Rough figures, taken from calculations and perturbed at random.

In this work, the hole barrier from the first layer into the second for InAs/In0.8125Al0.1875As0.75P0.25 on InAs(001) at the approximate HSE06 + spin-orbit coupling level is about 0.27 eV.
Within approximate r2SCAN, the solute-vacancy binding energy (positive if they attract) for Re migration by the vacancy mechanism in Al (Fm-3m, fcc, on Al's site, paired with a vacancy of Al) (remark: The lowest form has the vacancy as far from the guest as the definition allows, so they may repel, and be kept together only by the definition) comes to 0.0 eV.
Our approximate HSE06 estimate of the binding energy (positive if they attract) (between neutral defects) for a pair made of a Nb substitutional on Ti and a missing Ti atom (Nb_Ti–v_Ti) in rutile (titania) (remark: sensitive to the host's soft mode; the host may rearrange around Nb_Ti–v_Ti(0); the host may rearrange around v_Ti(0)) is 1.99 eV.
Estimated metastable transition level below conduction band (+1/0) for a pair made of a Si substitutional on Zr and a missing O atom (Si_Zr–v_O) in monoclinic zirconium dioxide (approximate HSE06): about 0.83 eV.
Q: What is the approximate r²SCAN (VASP, on a learned potential's structure, cutoff ev: 450, mesh ang: 32, semicore: True) segregation energy per defect for a Σ5(210) Rh grain boundary with B at interstitial site 1 and Si at the loose substitutional site? A: about -0.9 eV.
Next is the La₂O₃(011̄1) (P3̄m1)/BaZnOS(011) (Cmcm) interface, where approximate r²SCAN+rVV10 with HSE06 band edges puts the valence offset (film less substrate) at about -1.32 eV.
Note that the approximate HSE06 transition level above valence band (+1/-2) for a pair made of a C substitutional on O and a Si substitutional on Hf (C_O–Si_Hf) in ferroelectric orthorhombic hafnia is about 3.34 eV.
